These calculated values have been blurred a little, so none is exact

## polar orthorhombic HfO2 in Pca21, single N atom replacing O adjacent to the Sc-on-Hf substitution
approximate HSE06 results
remark: the host may rearrange around N_O–Sc_Hf(+4); N_O–Sc_Hf(+4) may not be converged; the host may rearrange around N_O(+5); N_O(+5) may not be converged
charge-conserving binding energy for N_O(+5) + Sc_Hf(-1) → N_O–Sc_Hf(+4): 1.48 eV

## Al2O3 in R-3c, interstitial Pd diffusion, corundum, charge +2, unpaired electrons: 2
approximate r2SCAN results
remark: If the spin changes on the way, to 0 unpaired electrons, the barrier in r2SCAN could be as low as 2.42 eV; If the spin changes on the way, to 0 unpaired electrons, the barrier in HSE06 could be as low as 2.41 eV
migration barrier (in all three dimensions): 2.9 eV